ML-DFT (r2SCAN) gives melt-quenched amorphous HfSiON (24.6 at.% Hf, 13.8 at.% Si, 30.8 at.% O and 30.8 at.% N) (remark: a learned potential made the glass) a static relative permittivity εr of 17.3.
ML-DFT (r2SCAN) predicts that melt-quenched amorphous Hf–N (96 at.% Hf and 4 at.% N, density 2.297 g/cm³) (remark: a learned potential made the glass) has a static relative permittivity εr of 16.7.
ML-DFT (r2SCAN) predicts that amorphous W3O39S58 (remark: a learned potential made the glass) has a static relative permittivity εr of 5.64.
ML-DFT (r2SCAN) gives melt-quenched amorphous aluminum zirconium titanium lutetium oxide (Zr/(Al+Zr+Ti+Lu) = 0.34, Ti/(Al+Zr+Ti+Lu) = 0.14, Lu/(Al+Zr+Ti+Lu) = 0.08) (remark: a learned potential made the glass) a static relative permittivity εr of 16.3.
ML-DFT (r2SCAN) gives melt-quenched amorphous calcium yttrium tungsten oxide (Y/(Ca+Y+W) = 0.3, W/(Ca+Y+W) = 0.19) (remark: a learned potential made the glass) a static relative permittivity εr of 15.4.
ML-DFT (r2SCAN) gives amorphous Zn39Ga34In27 oxide (remark: a learned potential made the glass) a static relative permittivity εr of 13.4.
ML-DFT (r2SCAN) predicts that melt-quenched amorphous Ag–Te–Se (20 at.% Ag, 31 at.% Te and 49 at.% Se) (remark: a learned potential made the glass) has a static relative permittivity εr of 28.6.
ML-DFT (r2SCAN) predicts that melt-quenched amorphous silicon aluminum oxide (Al/(Si+Al) = 0.5) (remark: a learned potential made the glass) has a static relative permittivity εr of 5.65.
ML-DFT (r2SCAN) gives amorphous Te85Cu15 oxide (remark: a learned potential made the glass) a static relative permittivity εr of 22.1.
ML-DFT (r2SCAN) predicts that melt-quenched amorphous aluminum lanthanum scandium hafnium oxide (La/(Al+La+Sc+Hf) = 0.25, Sc/(Al+La+Sc+Hf) = 0.21, Hf/(Al+La+Sc+Hf) = 0.18) (remark: a learned potential made the glass) has a static relative permittivity εr of 17.3.
ML-DFT (r2SCAN) gives amorphous Co21Te59S20 (remark: a learned potential made the glass) a static relative permittivity εr of 26.1.
ML-DFT (r2SCAN) predicts that melt-quenched amorphous zinc gallium silicon germanium oxide (Ga/(Zn+Ga+Si+Ge) = 0.22, Si/(Zn+Ga+Si+Ge) = 0.15, Ge/(Zn+Ga+Si+Ge) = 0.07) (remark: a learned potential made the glass) has a static relative permittivity εr of 10.5.
ML-DFT (r2SCAN) predicts that amorphous Zn36Te34Ga21Ge9 oxide (remark: a learned potential made the glass) has a static relative permittivity εr of 13.7.
ML-DFT (r2SCAN) predicts that melt-quenched amorphous Zr–Sb–Se–S (11 at.% Zr, 37 at.% Sb, 8 at.% Se and 44 at.% S) (remark: a learned potential made the glass) has a static relative permittivity εr of 24.1.
ML-DFT (r2SCAN) gives amorphous Sb39Ge19Se42 (remark: a learned potential made the glass) a static relative permittivity εr of 26.8.
ML-DFT (r2SCAN) gives melt-quenched amorphous Si-Hf-O (cation ratio Si:Hf = 80:20) (remark: a learned potential made the glass) a static relative permittivity εr of 5.32.